Estimates from a network trained on simulations for known or invented materials:

ML-HSE06 with spin-orbit coupling where it matters, over all directions run on BaSrZn2F8 (space group I-4) finished: electron band mass = 0.6 m_0
ML-HSE06 + spin-orbit coupling run on GaAsSb (Sb fraction 0.9375)/GaAsSb (Sb fraction 0.4375) interface, coherently strained to (001)-oriented In0.375Al0.625As (remark: this method failed a lab check) finished: conduction band offset (GaAs0.5625Sb0.4375 relative to GaAs0.0625Sb0.9375) = -0.3 eV
ML-r²SCAN run on triclinic MoMgO3 (space group P-1), (211)-oriented surface finished: VBM depth below vacuum = 4.4 eV
ML-r2SCAN+rVV10 run on Hf2Ge(101) [I4/mcm] on C(111) [Fd-3m], fit 2 (remark: this method failed a lab check) finished: W_sep = 5.1 J m-2
ML-r2SCAN+rVV10 run on TaIr3(100) [Pm-3m] on Sr2Nb2O7(010) [Cmc2_1], fit 2 (remark: this method failed a lab check) finished: W_sep = 1.7 J m-2
ML-r²SCAN run on AgPt on amorphous Al2O3 (remark: a learned potential made the glass; this method failed a lab check) finished: effective workfunction Φ_eff = 4.4 eV
ML-r2SCAN+rVV10 run on amorphous Sb61Te32S7 (remark: a learned potential made the glass) finished: ρ = 5.9 g/cm³
ML-r²SCAN run on a-ZrO2 covered by Cr3Mo (remark: a learned potential made the glass; this method failed a lab check) finished: effective workfunction Φ_eff = 4.1 eV
ML-r2SCAN+rVV10 with HSE06 band edges run on Pm-3m NiAl(110) on R-3m Bi2Se3(0001) (remark: this method failed a lab check) finished: Schottky barrier to the conduction band = -0.8 eV
ML-r²SCAN run on monoclinic SrBa2As2S6 (space group Cc) finished: electron band mass = 1.8 m_0
ML-r²SCAN run on triclinic WMgLaBaO5N (space group P1) finished: electron band mass = 2.0 m_0
ML-r2SCAN+D4 run on trigonal GeSi4I2 (space group P-3m1), (01-12)-oriented surface finished: surface energy per unit area = 0.7 J m-2
ML-r2SCAN+rVV10 run on triclinic Li2C2O4·6H2O (space group P-1) finished: bulk modulus K = 28 GPa
ML-r²SCAN run on amorphous 77.3SiO2-22.7Sc2O3 (mol%) (remark: a learned potential made the glass) finished: E_form = -3.2 eV per atom
ML-r²SCAN run on tetragonal InPd5Se (space group P4/mmm), (113)-oriented surface finished: work function Φ = 4.8 eV
ML-r2SCAN+rVV10 run on amorphous Hf86Ba14 oxide (remark: a learned potential made the glass) finished: E_form = -3.7 eV per atom
ML-r²SCAN run on C2H9AsN4O4S (space group P-1), (001) surface, from the bulk band edges finished: VBM depth below vacuum = 6.2 eV
ML-r²SCAN run on KSb2(PO4)(MoO4)2 (space group P-1), (001) surface, from the bulk band edges finished: VBM depth below vacuum = 6.5 eV
ML-r2SCAN with HSE06 band edges run on monoclinic Ta2Sr4O9 (space group P2_1/c), missing O atom (VO) (remark: further charges may be stable) finished: transition level ε(+/0) measured from the VBM = 4.3 eV
an ML model of the study of a defect (r2SCAN, against HSE06's band edges) run on rhombohedral Bi2Ag3K3 (space group R-3m), interstitial H (H_i) (remark: further charges may be stable) finished: defect formation enthalpy at mid-gap E_F under the growth conditions most favourable to the defect = 1.5 eV
ML-r2SCAN with HSE06 band edges run on tetragonal yttrium phosphate (space group I4_1/amd), Ca-for-Y substitution (CaY), in the growth that favours it most (remark: further charges may be stable) finished: E_form (E_F at midgap) = -1.1 eV
ML-GW (G0W0@r2SCAN) run on orthorhombic BeMg2B2Se6 (space group Pbca) finished: estimated band gap = 4.0 eV
ML-r2SCAN+rVV10 run on SnO2(101) [P4_2/mnm] on La2O2Se(01-11) [P-3m1] (remark: this method failed a lab check) finished: W_sep = 1.3 J m-2
ML-HSE06 + spin-orbit coupling run on SiGe (Ge fraction 0.78125)/InAlP (In fraction 0.5) interface, coherently strained to (001)-oriented Si0.21875Ge0.78125 (remark: this method failed a lab check) finished: valence band offset (Si0.21875Ge0.78125 relative to In0.5Al0.5P) = 1.1 eV